Machine-learning estimates, not calculations

Task: estimate the estimated HSE06 result for the nearest-neighbour pair of a single Cu atom replacing Zr and Ta at a site normally held by Zr in HfZrO4 (space group Pc) (an ordered alloy) (remark: shallow levels aren't counted).
Answer: transition level above valence band (-1/-2) 2.9 eV